Surrogate-model predictions

| Formula | Functional | Ideal work of separation [J m-2] |
|---|---|---|
| I4mm BaSrTi2O6(110) [perovskite (100)] on P4/nmm SrTiN2(001) | surrogate r²SCAN+rVV10 | 3.19 |
| I4/mcm Fe2B(101) on R-3m Pt2Te3(0001) | surrogate r²SCAN+rVV10 | 1.19 |